Estimated by a model fitted to DFT

Formula, System, Method, Result
fcc Ag, Zr substituting Ag and migrating via a Ag vacancy, ML-r2SCAN, hopping barrier for long-range diffusion 0.71 eV
zinc-blende AlAs, Br interstitial with charge +1, ML-predicted r2SCAN, migration barrier 1.31 eV